ML-r2SCAN+rVV10 gives orthorhombic perovskite KNbO3(100)/cubic In2O3(110) (remark: this method failed a lab check) an interface separation energy of 1.2 J/m². ML-r2SCAN+rVV10 predicts that Ba2Sc9InSe16 (barium scandium indium selenide) (space group Imm2) (T = 300 K) has a kL (no isotope scattering) of 1.0 W/(m·K). ML-r2SCAN+rVV10 gives the (10-1) surface of MnLaBa4 (space group C2/m) a WF of 2.4 eV. ML-DFT (r2SCAN) predicts that InP(001) contacted by YPt3 has an areal energy density of the interface of 0.0 J/m². ML-DFT (r2SCAN) predicts that the (S_Mg + Mg_S) defect complex in MgS (magnesium sulfide) (space group P6_3mc) (charge: 0) has a defect formation energy E_form of a closely spaced antisite pair of 7.2 eV. ML-DFT (r2SCAN) gives GaP(001) contacted by Pt2Si an areal energy density of the interface of 0.8 J/m². ML-r2SCAN with HSE06 band edges predicts that diamond(111) contacted by NiB (remark: this method failed a lab check) has an n-SBH of 4.5 eV. ML-DFT (r2SCAN) gives CaTa2N4 (calcium tantalum nitride) (space group Cmcm) (remark: without LO-TO splitting) a maximum zone-center phonon frequency (no LO-TO splitting) of 879 1/cm.